Estimates for ideal, clean interfaces

ML-r2SCAN+rVV10 run on Pnnm CuSe2(010) on P63/mmc BaAgSb(10-10) (remark: this method failed a lab check: work of separation) finished: work of separation = 1 J/m²